Predictions of a model fitted to DFT for real and hypothetical materials (not first-principles results).

an ML model of a learned potential predicts that glassy As29Sb5S66 has a specific mass of 2.97 g/cc.

ML-r2SCAN gives Ba/Zn site exchange in BaO2Zn (P3) (charge: 0) an antisite pair formation energy (nearby sites) of 2.78 eV.

ML-r2SCAN gives SrSnC (Ama2) an incompressibility of 44.7 GPa.

ML-r2SCAN gives the (10-11) surface plane of Gd3O6Sb (R-3) an E_vac − E_VBM of 4.25 eV.